Surrogate-model predictions

At the ML-predicted HSE06 level, a single Y atom replacing Ga next to Ca on the Ga sublattice in wurtzite GaN (remark: shallow levels aren't counted) shows a 0/-1 level, VBM-referenced of 0.55 eV.